Machine-learning estimates, not calculations

Crystal; Space group; Case; Method; Remark; Result
C; Fd-3m; Bi_C with a neighbouring V_C in the -2 charge state, diamond-cubic; ML-estimated r2SCAN; -; rate-limiting migration barrier 9.5 eV
monoclinic HfO2; -; Mn on Hf's site next to interstitial Co; surrogate HSE06; shallow levels aren't counted; thermodynamic +4/+3 level above the valence band 0.26 eV
BN; F-43m; Ge in interstitial configuration in charge state 0, zinc-blende; estimated r2SCAN; -; migration barrier 1.63 eV
Hf0.5Zr0.5O2 in hafnia's polar orthorhombic form, with Hf and Zr in alternate (001) planes; -; Al on Zr's site next to interstitial Cr; estimated HSE06; shallow levels aren't counted; energy of the -1/-2 transition below the conduction band bottom 0.45 eV
wurtzite AlN; -; extra, interstitial Na atom beside Y at an Al site; ML-predicted HSE06; shallow levels aren't counted; transition level above valence band (+1/-1) 5.27 eV
α-quartz SiO2; -; Ag_Si-Na_i pair; ML-HSE06; -; binding energy of the complex formed via Ag_Si(-3) + Na_i(+1) → Ag_Si–Na_i(-2) 3.15 eV
β-Si3N4; -; Be on Si's site next to Ti on Si's site; ML-estimated HSE06; shallow levels aren't counted; depth of the -2/-3 level below the CBM 0.88 eV
4H-SiC; P63mc; complex of O at an interstitial site and the Ba-on-Si substitution at nearest-neighbour separation; ML-estimated HSE06; shallow levels aren't counted; transition level above valence band (+2/+1) 0.29 eV
wurtzite GaN; -; C_N-Sr_Ga pair; ML-estimated HSE06; shallow levels aren't counted; E(+2/0) − E_VBM 0.83 eV
fluorite CaF2; -; nearest-neighbor pair of interstitial Be and a Ga atom occupying a Ca site; ML-HSE06; -; binding energy for all-neutral constituents 1.63 eV
wurtzite BeO; -; Mo_Be-Na_Be pair; ML-estimated HSE06; -; binding energy of the neutral pair 5.26 eV
A-La2O3; -; N in place of one O atom beside substitutional Ca on the La sublattice; ML-estimated HSE06; -; binding energy (positive if they attract) (Ca_La(-1) + N_O(+4) → Ca_La–N_O(+3)) 1.21 eV
zinc-blende SiGe; F-43m; complex of B in place of one Ge atom and N substituting for Ge, an ordered alloy; ML-estimated HSE06; shallow levels aren't counted; 0/-1 thermodynamic level (from VBM) 0.59 eV
diamond cubic Si; Fd-3m; F interstitial directly beside Na at an interstitial site; estimated HSE06; shallow levels aren't counted; location of ε(+2/0) above the valence band edge 0.32 eV
rhombohedral YOF; -; vacancy-mediated La_Y (V_Y partner) in the -3 charge state; ML-predicted HSE06; -; migration barrier 3.06 eV
alpha-Al2O3; -; Al monovacancy and Ta at a site normally held by Al side by side; ML-estimated HSE06; -; binding energy (positive if they attract) (Ta_Al(+2) + v_Al(-3) → Ta_Al–v_Al(-1)) 3.15 eV